Machine-learning estimates, not calculations

Formula, Symmetry, Case, Functional, Binding energy (positive if they attract) (F_As(-2) + Te_As(+1) → F_As–Te_As(-1)) [eV]
zinc-blende GaAs, F-43m, F on the As site paired with substitutional Te on the As sublattice, surrogate HSE06, 1.11